To the reader: each result here is what a machine-learned model estimates the named functional would give, not a calculation or measurement. Some random noise has been added.

Result for Br on C's site next to interstitial B in 3C-SiC (F-43m), ML-estimated HSE06 level, Eb for neutral pair from neutral constituents (energy released on pairing): -0.3 eV.
Applied to a P–Cu defect pair (P_Cu–Cuᵢ) in Cu₂O (Pn-3m, #224), ML-estimated HSE06 gives the pair binding energy (neutral pair from neutral constituents, energy cost of separating the pair) as 2.0 eV.
At the ML-estimated r²SCAN level, the segregation energy per dopant atom for a substitutional S atom at the plane of contact between Ir2Si and Ge(110) (remark: an idealized interface) is -2.66 eV.
If you need the binding energy of the complex for neutral defects (energy released on pairing) for the complex formed by selenium on the silicon site and oxygen on the germanium site in zinc-blende SiGe (long-range-ordered alloy), ML-estimated HSE06 gives 2.2 eV.
The short answer is that the ML-estimated r²SCAN separation energy per unit area (after relaxation, impurity kept on the side that minimizes the energy) for the NiAl(110)/Ta-terminated Ta2B(001) junction incorporating 7.5 atoms/nm² of N (remark: not checked against measurements) is 1.4 J/m^2.
For reference, the ML-estimated r²SCAN segregation energy (minimum dopant energy over interface sites minus its energy within the semiconductor) for one Zn atom in an interstitial position at the Ta2Si (CuAl2 type)/Si(100) interface (remark: an idealized interface) is -2.0 eV.
The ML-estimated r²SCAN value of the segregation energy for the Cr_i defect at the Cd/SiGe(110) interface (remark: an idealized interface) is -0.7 eV.
In the ML-estimated HSE06 description of a pair made of substitutional tellurium on the oxygen site and chlorine in an interstitial position in hexagonal lanthanum oxide, the binding energy of the complex for neutral defects (energy released on pairing) is 0.19 eV.
